Surrogate-model predictions

| Formula | Symmetry | System | Theory | Remark | Result |
|---|---|---|---|---|---|
| BN | F-43m | C on B's site next to Mo on B's site | ML-predicted HSE06 | shallow levels aren't counted | (+3/+2) level relative to the valence band maximum 1.22 eV |
| θ-Al2O3 | C2/m | P on O's site next to interstitial H | ML-HSE06 | shallow levels aren't counted | (0/-2) level relative to the valence band maximum 5.54 eV |
| 4H-SiC | - | Ag_C–S_C complex | ML-predicted HSE06 | shallow levels aren't counted | (+1/0) level relative to the valence band maximum 1.51 eV |
| ferroelectric orthorhombic HfO2 | - | Si_Hf–W_Hf complex | ML-predicted HSE06 | - | binding energy Eb ((Si_Hf-W_Hf)^• formed from Si_Hf^× + W_Hf^•, isolated defects minus complex) 0.45 eV |
| β-Ga2O3 | - | Mo_Ga–Zr_Ga complex | ML-estimated HSE06 | - | binding energy Eb (neutral pair from neutral constituents, isolated defects minus complex) 0.08 eV |
| zinc-blende InP | F-43m | In_P–Mg_In complex | surrogate HSE06 | shallow levels aren't counted | (0/-1) level relative to the valence band maximum 0.97 eV |
| ZnS | F-43m | Si migration by the interstitial mechanism, zinc-blende, charge 0 | surrogate HSE06 | - | migration barrier 0.86 eV |
| wurtzite GaN | P63mc | Cd_Ga–K_i complex | estimated HSE06 | - | binding energy Eb ((Cd_Ga-K_i)^× formed from Cd_Ga′ + K_i^•, isolated defects minus complex) 0.64 eV |
| monoclinic ZrO2 | - | Cl_O–K_i complex | ML-predicted HSE06 | - | binding energy Eb ((Cl_O-K_i)^× formed from Cl_O′ + K_i^•, isolated defects minus complex) 0.52 eV |
| wurtzite ZnO | P63mc | Cl_O–Mg_Zn complex | ML-HSE06 | - | binding energy Eb ((Cl_O-Mg_Zn)^• formed from Cl_O^• + Mg_Zn^×, isolated defects minus complex) -0.11 eV |
| 2H-MoS2 | P63/mmc | La_Mo–Cu_i complex | estimated HSE06 | - | binding energy Eb (neutral pair from neutral constituents, isolated defects minus complex) 1.6 eV |
| Si2N2O | Cmc21 | Cl_O–Cl_i complex | surrogate HSE06 | shallow levels aren't counted | (+2/+1) level relative to the valence band maximum 1.28 eV |